Calculated results with some random noise added

We ran approximate DFT-HSE06 on the Sn–H complex (Sn_Hf–Hᵢ) in m-HfO₂ and found that its transition level below conduction band (+1/-1) is 1.6 eV.
When the Mn–N complex (Mn_Ga–Nᵢ) in hexagonal GaN is calculated with approximate DFT-HSE06, the binding energy (positive if they attract) (Mn_Ga(-1) + N_i(+1) → Mn_Ga–N_i(0)) is 1.35 eV.
When the Mg–vacancy complex (Mg_Si–V_C) in 4H-SiC is calculated with approximate DFT-HSE06 (remark: at or just beyond a band edge in HSE06), the transition level above valence band (+2/+1) is -0.04 eV.
When Mnᵢ diffusion in orthorhombic Si₂N₂O (q = 0, unpaired electrons: 3) is calculated with approximate DFT-HSE06 (remark: In HSE06 the form with 5 unpaired electrons is 0.12 eV lower, and its own barrier is 0.47 eV), the migration barrier (along [0 0 1]) is 0.26 eV.
We ran approximate DFT-HSE06 on Hf on Si's site next to interstitial Na in α-quartz SiO2 (P3221) and found that its binding energy (positive if they attract) (Fermi level at mid-gap) is -0.02 eV.
We ran approximate DFT-HSE06 on the B–Ti complex (B_Si–Ti_Si) in beta-Si₃N₄ and found that its transition level above valence band (-1/-2) is 4.42 eV.
When the Cl–H complex (Cl_O–Hᵢ) in α-Al₂O₃ is calculated with approximate DFT-HSE06, the transition level above valence band (+2/0) is 5.33 eV.
When Sn on In's site next to a vacancy of In in InGaZnO4 (P2/m) (an ordered alloy) is calculated with approximate DFT-HSE06 (remark: Sn_In–v_In(+2) can rearrange into a lower defect; the host may rearrange around Sn_In–v_In(+2); a lower state of Sn_In–v_In(+2) may be missing; the host may rearrange around v_In(0)), the binding energy (positive if they attract) (Fermi level at the valence band's top) is 0.53 eV.
We ran approximate DFT-HSE06 on the F–F complex (F_O–Fᵢ) in monoclinic ZrO₂ (remark: F_O–F_i can rearrange into a lower defect; F_i can rearrange into a lower defect) and found that its binding energy (positive if they attract) (Fermi level at the conduction band's bottom) is 0.56 eV.
When Nᵢ diffusion in zinc-blende CdTe (q = +1, unpaired electrons: 2) is calculated with approximate DFT-r2SCAN, the migration barrier (in all three dimensions) is 0.69 eV.
When the F–Ge complex (F_O–Ge_Y) in C-type Y₂O₃ is calculated with approximate DFT-HSE06, the binding energy (positive if they attract) (F_O(0) + Ge_Y(-1) → F_O–Ge_Y(-1)) is 1.6 eV.
We ran approximate DFT-r2SCAN on Fᵢ diffusion in hcp Co and found that its migration barrier (in all three dimensions) is 0.68 eV.
We ran approximate DFT-HSE06 on the vacancy–H complex (V_Sn–Hᵢ) in rutile SnO₂ (remark: v_Sn–H_i(+1) can rearrange into a lower defect; the host may rearrange around v_Sn–H_i(+1); the host may rearrange around v_Sn–H_i(0); v_Sn–H_i can rearrange into a lower defect) and found that its transition level above valence band (+1/0) is 1.22 eV.
We ran approximate DFT-HSE06 on the N–Ta complex (N_O–Ta_Hf) in ordered Hf₀.₅Zr₀.₅O₂ (Pc, monoclinic) (ordered mixed crystal) (remark: some electrons of N_O–Ta_Hf(-5) may be the host's own; N_O–Ta_Hf(-5) may not be converged; some electrons of Ta_Hf(-4) may be the host's own) and found that its binding energy (positive if they attract) (N_O(-1) + Ta_Hf(-4) → N_O–Ta_Hf(-5)) is -0.54 eV.
We ran approximate DFT-r2SCAN on vacancy-assisted diffusion of substitutional Si on Ga sites in β-Ga₂O₃ (q = -2) (remark: r2SCAN's barrier changed by +0.40 eV from the smaller supercell to the larger, so it may not be converged in the cell's size) and found that its migration barrier (within the (1 0 0) plane) is 3.15 eV.
When F migration by the vacancy mechanism in TiO2 (I41/amd) (anatase, on O's site, paired with a vacancy of O, charge +3) is calculated with approximate DFT-r2SCAN (remark: The guest and the vacancy have formal charges of one sign, so they may repel, and be kept together only by the definition; The lowest form's or the saddle's largest moves, in the smaller cell and then in HSE06, add up to over 0.8 Å, so HSE06's value is less sure), the migration barrier (in all three dimensions) is 1.34 eV.
When vacancy-assisted diffusion of substitutional Sc on La sites in hexagonal La₂O₃ (q = -3) is calculated with approximate DFT-HSE06, the migration barrier (within the (0 0 1) plane) is 1.76 eV.
When the Cl–O complex (Cl_S–O_S) in tungstenite (WS₂) (P6₃/mmc, hexagonal) is calculated with approximate DFT-HSE06, the binding energy (positive if they attract) (Cl_S(+1) + O_S(0) → Cl_S–O_S(+1)) is 0.14 eV.
When the Ga–Hf complex (Ga_Al–Hf_Al) in wurtzite AlN (P6₃mc, hexagonal) is calculated with approximate DFT-HSE06, the binding energy (positive if they attract) (Ga_Al(0) + Hf_Al(0) → Ga_Al–Hf_Al(0)) is -0.02 eV.
When the In–vacancy pair (In_Ge–V_Ge) in Ge-I is calculated with approximate DFT-HSE06, the binding energy (positive if they attract) (In_Ge(-1) + v_Ge(-1) → In_Ge–v_Ge(-2)) is 1.43 eV.
We ran approximate DFT-HSE06 on Nb on Mo's site next to a vacancy of S in 2H-MoS2 (P63/mmc) and found that its binding energy (positive if they attract) (between neutral defects) is -0.6 eV.
When the Hf–vacancy complex (Hf_Al–V_La) in rhombohedral LaAlO₃ (R3̄c, rhombohedral) is calculated with approximate DFT-HSE06, the binding energy (positive if they attract) (Hf_Al(+1) + v_La(-3) → Hf_Al–v_La(-2)) is 0.52 eV.
When the C–F complex (C_Si–Fᵢ) in diamond cubic Si is calculated with approximate DFT-HSE06, the transition level above valence band (+1/-1) is 0.34 eV.
When the F–Ge complex (F_O–Ge_In) in bixbyite In₂O₃ is calculated with approximate DFT-HSE06, the binding energy (positive if they attract) (Fermi level at the conduction band's bottom) is -0.23 eV.
When Se on As's site next to Si on Ga's site in zinc-blende GaAs (F-43m) is calculated with approximate DFT-HSE06, the binding energy (positive if they attract) (between neutral defects) is 0.67 eV.
When the F–Ga complex (F_O–Ga_Mg) in MgO (Fm3̄m, cubic) is calculated with approximate DFT-HSE06, the binding energy (positive if they attract) (Fermi level at the conduction band's bottom) is 1.36 eV.